{"formula": "ZnW8", "sg": "I4/mmm", "xc": "ML-DFT (r2SCAN)", "ε_2 at 633 nm": 28.9}
{"formula": "tetragonal Y₂RuSbGe", "sg": "No. 123", "xc": "ML-DFT (r2SCAN)", "ε_2 at 633 nm": 15.3}
{"formula": "tetragonal Ta₄MoAs₄", "sg": "No. 87", "xc": "ML-DFT (r2SCAN)", "ε_2 at 633 nm": 20.8}
{"formula": "orthorhombic Ba₃Pd₂Ca₂Si₄", "sg": "No. 71", "xc": "ML-DFT (r2SCAN)", "ε_2 at 633 nm": 11.4}
{"formula": "Ho2Ru3Si5", "sg": "P4/mnc", "xc": "ML-DFT (r2SCAN)", "ε_2 at 633 nm": 16.5}
{"formula": "cubic V₄SbS₈", "sg": "No. 216", "xc": "ML-r2SCAN+rVV10", "ε_2 at 633 nm": 7.1}
{"formula": "rhombohedral LaMgNbInIr", "sg": "No. 160", "xc": "ML-DFT (r2SCAN)", "ε_2 at 633 nm": 21.2}
{"formula": "YbAu", "sg": "Pnma", "xc": "ML-DFT (r2SCAN)", "ε_2 at 633 nm": 12.7}
{"formula": "Y3Mg3RhS2", "sg": "P-62m", "xc": "ML-DFT (r2SCAN)", "ε_2 at 633 nm": 12.4}
{"formula": "orthorhombic Y₂Ni₉Al", "sg": "No. 65", "xc": "ML-DFT (r2SCAN)", "ε_2 at 633 nm": 22.3}
{"formula": "L12 TmPt₃", "xc": "ML-DFT (r2SCAN)", "ε_2 at 633 nm": 17.8}
{"formula": "cubic TiNi₄Au", "sg": "No. 216", "xc": "ML-DFT (r2SCAN)", "ε_2 at 633 nm": 26.6}
{"formula": "tetragonal LaCeAg₄Ge₄", "sg": "No. 129", "xc": "ML-DFT (r2SCAN)", "ε_2 at 633 nm": 18.1}
{"formula": "tetragonal La₄MgInGaIr", "sg": "No. 99", "xc": "ML-r2SCAN+rVV10", "ε_2 at 633 nm": 19.9}
{"formula": "Ta2IrAl3", "sg": "P4/mmm", "xc": "ML-DFT (r2SCAN)", "ε_2 at 633 nm": 21.3}
{"formula": "tetragonal Sc₁₄MgHf", "sg": "No. 123", "xc": "ML-DFT (r2SCAN)", "ε_2 at 633 nm": 12.7}
{"formula": "tetragonal HfTiGe₄", "sg": "No. 83", "xc": "ML-DFT (r2SCAN)", "ε_2 at 633 nm": 27.8}
{"formula": "monoclinic Ca₆In₄Ni₅Sn₈Pt", "sg": "No. 12", "xc": "ML-DFT (r2SCAN)", "ε_2 at 633 nm": 17.3}
{"formula": "Y3Cu8SnAu6", "sg": "P-3m1", "xc": "ML-DFT (r2SCAN)", "ε_2 at 633 nm": 12.8}
{"formula": "orthorhombic CeCaPd₁₀", "sg": "No. 47", "xc": "ML-DFT (r2SCAN)", "ε_2 at 633 nm": 21.1}
{"formula": "Au3NS", "sg": "P21/m", "xc": "ML-DFT (r2SCAN)", "ε_2 at 633 nm": 11.2}
{"formula": "cubic Gd₃As₂Pd₃₀O₄₀", "sg": "No. 204", "xc": "ML-DFT (r2SCAN)", "ε_2 at 633 nm": 9.5}
{"formula": "AgP4Ru2Au", "sg": "I41/amd", "xc": "ML-DFT (r2SCAN)", "ε_2 at 633 nm": 18.7}
{"formula": "trigonal BeFe₁₀Si₂B₃", "sg": "No. 164", "xc": "ML-DFT (r2SCAN)", "ε_2 at 633 nm": 20.4}
{"formula": "tetragonal Ba₃RhAs₃", "sg": "No. 84", "xc": "ML-DFT (r2SCAN)", "ε_2 at 633 nm": 8.3}
{"formula": "rhombohedral GaNi₇Ag₅", "sg": "No. 161", "xc": "ML-DFT (r2SCAN)", "ε_2 at 633 nm": 16.2}
{"formula": "tetragonal InGe₂As", "sg": "No. 122", "xc": "ML-r2SCAN+rVV10", "ε_2 at 633 nm": 12.4}
{"formula": "KNa2Co12P9", "sg": "P-6", "xc": "ML-DFT (r2SCAN)", "ε_2 at 633 nm": 18.7}
{"formula": "Ba2Ag2Sn3", "sg": "Cmcm", "xc": "ML-DFT (r2SCAN)", "ε_2 at 633 nm": 17.2}
{"formula": "cubic Nb₂Rh₆B", "sg": "No. 225", "xc": "ML-DFT (r2SCAN)", "ε_2 at 633 nm": 38.5}
{"formula": "monoclinic Sr₃Cu₄Zn₇", "sg": "No. 12", "xc": "ML-DFT (r2SCAN)", "ε_2 at 633 nm": 13.7}
{"formula": "monoclinic Au₃Mg₂SnS₆", "sg": "No. 12", "xc": "ML-DFT (r2SCAN)", "ε_2 at 633 nm": 2.7}